Provenance: each value below was estimated by a machine-learned model emulating the named method, and none was calculated or measured. Some random noise has been added.

ML-r²SCAN predicts the segregation energy (minimum dopant energy over interface sites minus its energy within the semiconductor) for the Yb3Si5/Ge(001) interface with the carbon interstitial (remark: an idealized interface) to be -1.7 eV.
Question: For an interface between Ta5Si3 (relaxed from COD 1528331) and SiGe(001) containing magnesium substituting for Si (remark: an idealized interface), what is the solute segregation energy (energy with the dopant at its preferred interface site less that with it in the semiconductor) in ML-r²SCAN? Answer: about -2.16 eV.
Within the ML-r²SCAN approximation, the segregation energy (energy change on moving the dopant from inside the semiconductor to its most stable interface site) for the antimony-on-Si substitution at the plane of contact between Tm0.7Al0.3O0.91N0.39 and SiGe3(001) (remark: an idealized interface; a learned potential made the glass) takes the value about -0.9 eV.
Result for an extra molybdenum atom between lattice sites at the buried interface of Zr3Si2-covered Ge(110) (remark: an idealized interface), ML-r²SCAN level, interfacial segregation energy: about -2.86 eV.
The segregation energy obtained with ML-r²SCAN for fluorine at an interstitial site sitting between the Ni3Ge (Cu3Au type) film and the Si(110) surface (remark: an idealized interface) is about -1.34 eV.
The segregation energy (minimum dopant energy over interface sites minus its energy within the semiconductor) obtained with ML-r²SCAN for one nitrogen atom in an interstitial position at the plane of contact between PtSn and Si(111) (remark: an idealized interface) is -1.2 eV.
The ML-r²SCAN functional places the bulk-to-interface segregation energy for the S_i defect at the junction of V3Si (A15) and Si(110) (remark: an idealized interface) at about -2.0 eV.
